Values estimated by a neural network for known or invented materials.

Ba2NiPt6P in P3m1 by ML-r2SCAN => shear modulus 36.8 GPa
cadmium aluminum oxide (CdAl2O4) in Fd-3m, No. 227 by ML-r2SCAN => shear modulus 69 GPa